Machine-learning estimates, not calculations

Q: What does ML-estimated HSE06 give for substitutional S on the O sublattice diffusing with a O vacancy carrying total charge +2 in garnet Y3Al5O12?
A: The rate-limiting migration barrier is 1.88 eV.

Q: What does ML-estimated HSE06 give for a complex of a Ga_Si substitution and interstitial Li in β-Si3N4?
A: The E_B (neutral) is 5.43 eV.

Q: What does surrogate HSE06 give for Ga on Zr's site next to interstitial Cl in monoclinic ZrO2 (P21/c) (remark: shallow levels aren't counted)?
A: The energy of the +1/0 transition above the valence band top is 1.14 eV.

Q: What does ML-estimated HSE06 give for Mn interstitial, q = +2 in rutile TiO2?
A: The migration barrier is 0.87 eV.

Task: estimate the ML-estimated HSE06 result for Mo on Al's site next to interstitial H in zinc-blende AlAs (remark: shallow levels aren't counted).
Answer: position of the +1/0 level above the VBM 0.82 eV

Q: What does ML-predicted HSE06 give for Cr_i, q = +1 in wurtzite AlN?
A: The migration enthalpy is 2.14 eV.

Q: What does ML-HSE06 give for Ti on Ga's site next to interstitial Cu in monoclinic Ga2O3 (remark: shallow levels aren't counted)?
A: The transition level for +1/-1 relative to the VBM is 4.11 eV.

Task: estimate the estimated HSE06 result for the nearest-neighbour pair of N substituting for P and W substituting for Ga in zinc-blende GaP.
Answer: binding energy (positive if they attract) (N_P(0) + W_Ga(-1) → N_P–W_Ga(-1)) 0.57 eV